Estimated by a model fitted to DFT

{"formula": "α-SnO", "sg": "P4/nmm", "case": "Ga on Sn's site next to Sc on Sn's site", "xc": "estimated HSE06", "binding energy (energy released on pairing) for (Ga_Sn–Sc_Sn)⁰ formed from Ga_Sn⁻ + Sc_Sn⁺ [eV]": 0.33}